Estimated by a model fitted to DFT

P6/mmm LaZn5(11-21) on Pm-3m CoGa(110); ML-predicted r2SCAN+rVV10; ideal work of separation: 2.53 J/m²
BeO(10-10) (P6_3mc)/CaMg2As2(10-11) (P-3m1) interface; ML-predicted r2SCAN+rVV10; ideal work of separation: 0.7 J/m²
Ga(010) on ZnTiO3(10−14) (ilmenite structure); ML-predicted r2SCAN+rVV10 (remark: this method failed a lab check: a work of adhesion's change between two substrates); ideal work of separation: 0.85 J/m²
Be(0001) (P6_3/mmc)/Pt3Si(11-1) (C2/m) interface; ML-predicted r2SCAN+rVV10; ideal work of separation: 3.57 J/m²
YSi2(001) (I4_1/amd)/SiC(100) (F-43m) interface; ML-predicted r2SCAN+rVV10 (remark: this method failed a lab check: work of separation); ideal work of separation: 3.92 J/m²
Pm-3n Nb3Te(110) on P2/c ScNbO4(010); ML-predicted r2SCAN+rVV10 (remark: this method failed a lab check: work of separation); ideal work of separation: 2 J/m²
ZrTe3(10-1) (P2_1/m)/LaRu2(110) (Fd-3m) interface; ML-predicted r2SCAN+rVV10; ideal work of separation: 2.45 J/m²
Pd20Te7(01-12) (R-3)/NdSF(001) (P4/nmm) interface; ML-predicted r2SCAN+rVV10 (remark: this method failed a lab check: work of separation); ideal work of separation: 1.01 J/m²
Ti2O(0001) (P-3m1)/ThCu2P2(0001) (P-3m1) interface; ML-predicted r2SCAN+rVV10 (remark: this method failed a lab check: work of separation); ideal work of separation: 3.34 J/m²
Ta2C(0001) (P-3m1)/Hf5Si3(0001) (P6_3/mcm) interface; ML-predicted r2SCAN+rVV10; ideal work of separation: 4.81 J/m²
I41md TaAs(001) on P-3m1 PtSe2(0001); ML-predicted r2SCAN+rVV10; ideal work of separation: 1.52 J/m²
ScPt3(110) (Pm-3m)/Nb2B3(010) (Cmcm) interface; ML-predicted r2SCAN+rVV10; ideal work of separation: 4.73 J/m²
Pt3Sn(111) on a MoSi2(110) substrate; ML-predicted r2SCAN+rVV10 (remark: this method has passed no lab check, and failed one on pairs that react); ideal work of separation: 3.56 J/m²
C(110) (Fd-3m)/TlAlF4(001) (P4/mmm) interface; ML-predicted r2SCAN+rVV10; ideal work of separation: 0.36 J/m²
Mg(10-10) (P6_3/mmc)/HfW2(110) (Fd-3m) interface; ML-predicted r2SCAN+rVV10; ideal work of separation: 2.94 J/m²
BaMgF4(010) (Cmc2_1)/CsAu(100) (Pm-3m) interface; ML-predicted r2SCAN+rVV10; ideal work of separation: 0.38 J/m²
ThSiO4(110) (I4_1/amd)/Cu2ZnSiS4(110) (Pmn2_1) interface; ML-predicted r2SCAN+rVV10; ideal work of separation: 0.68 J/m²
Im-3m Nb(110) on P4/nmm LaCuOS(102); ML-predicted r2SCAN+rVV10 (remark: this method failed a lab check: work of separation); ideal work of separation: 1.83 J/m²
BeSe(110) (F-43m)/Rh2O3(001) (Pbcn) interface; ML-predicted r2SCAN+rVV10; ideal work of separation: 2 J/m²
YB12(111) (Fm-3m)/SrPd5(10-10) (P6/mmm) interface; ML-predicted r2SCAN+rVV10; ideal work of separation: 3.63 J/m²
Ru2Si(001) (Pnma)/NdZn(100) (Pm-3m) interface; ML-predicted r2SCAN+rVV10; ideal work of separation: 3.65 J/m²
KTbS2(0001) (R-3m)/ZrCl2(0001) (R3m) interface; ML-predicted r2SCAN+rVV10; ideal work of separation: 0.15 J/m²
MoP(10-11) (P-6m2)/LaRh(111) (Cmcm) interface; ML-predicted r2SCAN+rVV10; ideal work of separation: 2.72 J/m²
I4/mmm Ba2ZnN2(001) on Pa-3 MgSe2(100); ML-predicted r2SCAN+rVV10; ideal work of separation: 0.72 J/m²
Ta(110) on a GaN(11−20) substrate; ML-predicted r2SCAN+rVV10 (remark: this method failed its lab check); ideal work of separation: 3.2 J/m²
Rh(001) on a PdSi(011) substrate; ML-predicted r2SCAN+rVV10 (remark: this method has passed no lab check, and failed one on pairs that react); ideal work of separation: 4.15 J/m²
NbIr(100) (P4/mmm)/Sr3BiN(110) (Pm-3m) interface; ML-predicted r2SCAN+rVV10 (remark: this method failed a lab check: work of separation); ideal work of separation: 1.8 J/m²
Pd(111) (Fm-3m)/CdTe(111)A (F-43m) interface; ML-predicted r2SCAN+rVV10 (remark: this method failed a lab check: work of separation); ideal work of separation: 1.5 J/m²
NiAs(10-10) (P6_3/mmc)/Pt2Si(101) (I4/mmm) interface; ML-predicted r2SCAN+rVV10; ideal work of separation: 1.74 J/m²
Pm-3n Mo3Ga(111) on I-42d SiO2(110); ML-predicted r2SCAN+rVV10 (remark: this method failed a lab check: work of separation); ideal work of separation: 2.43 J/m²
I-42m Zr3GeO8(001) on P4/nmm CaHBr(001); ML-predicted r2SCAN+rVV10; ideal work of separation: 0.27 J/m²
Pd(001) on a B-terminated NbB2(0001) substrate; ML-predicted r2SCAN+rVV10 (remark: this method has passed no lab check, and failed one on pairs that react); ideal work of separation: 4.26 J/m²